ordered Si0.5Ge0.5Sb2Te4 (P1, triclinic) / ML-r2SCAN+D4 / estimated band gap 0.4 eV
CoRu on amorphous ZrO2 / ML-DFT (r2SCAN) (remark: a learned potential made the glass; this method failed a lab check) / effective work function 4.5 eV
amorphous Si68Hf17B15 oxide / ML-r2SCAN+rVV10 (remark: a learned potential made the glass) / formation energy -3.0 eV/atom
TiTaS (P4/nmm, tetragonal) / ML-r2SCAN+rVV10 / shear modulus 59 GPa
K2EuCr3SiS7 (P21, monoclinic) / ML-r2SCANh / estimated band gap 1.3 eV
AuSbS (Pca21, orthorhombic), neutral point defect Va(Au), at the Au-rich extreme / ML-r2SCAN+rVV10 / defect formation energy 1.1 eV
P-6m2 ZrTe(10-10) on Fm-3m HfO2(110), fit 4 / ML-r2SCAN+rVV10 with HSE06 band edges (remark: this method failed a lab check) / electron barrier 3.0 eV
YRh on AlGaN2(000-1) / ML-DFT (r2SCAN) / interface energy 1.0 J/m²
junction between β-Al1.25In0.5Ga0.25O3 and β-Al0.75Ga1.25O3 (substrate: β-AlGaO3(001)) / an ML model of a dielectric-dependent hybrid+SOC (remark: this method failed a lab check) / electron barrier from the first layer into the second 0.3 eV
SrGaIO6 (P21/c, monoclinic) / ML-r2SCAN+rVV10 / bulk modulus 101 GPa
Ti4Au2C3 (C2/m, monoclinic) / ML-DFT (r2SCAN) / shear modulus 88 GPa
BaGe(PO4)2 (C2/m, monoclinic), point defect Va(Ba), at the allowed chemical potentials that minimize its formation energy / ML-r2SCAN with HSE06 band edges (remark: further charges may be stable) / formation energy with Fermi level in mid gap 0.1 eV
Mg4Pd7Pt (P-1), (10-1) surface / ML-RPBE / adsorption energy of O by RPBE 0.5 eV
RbSF5 (Pnma, orthorhombic) / ML-DFT (r2SCAN) / electronic permittivity by r2SCAN 2.1
SrPb3I6Br2 (Cm, monoclinic) / ML-r2SCAN+rVV10 / energy of formation -1.1 eV per atom
glassy Y-Hf-O (cation ratio Y:Hf = 69:31) / ML-r2SCAN+rVV10 (remark: a learned potential made the glass) / formation energy -3.8 eV/atom